# Properties predicted by machine learning for possibly hypothetical materials (not simulated directly)

Within ML-r2SCAN+rVV10, the BaO(110) (rock salt structure)/Al3Sc(111) interface (remark: this method failed a lab check) is found to have an ideal work of separation of 1.41 J m⁻². the TaN(11−20) (ε-TaN structure)/Pt3Sn(111) interface was studied in ML-r2SCAN+rVV10 (remark: this method failed a lab check), where its ideal work of separation equals 1.94 J m⁻². Pb(001) on N-ended Ta2N(11−21) (ε-Fe2N structure) was studied in ML-r2SCAN+rVV10 (remark: this method failed a lab check), where its ideal work of separation equals 0.94 J m⁻². Within ML-r2SCAN+rVV10, the CuAlO2(01−12) (delafossite structure)/Pt(111) interface (remark: this method failed a lab check) is found to have an ideal work of separation of 1.36 J m⁻².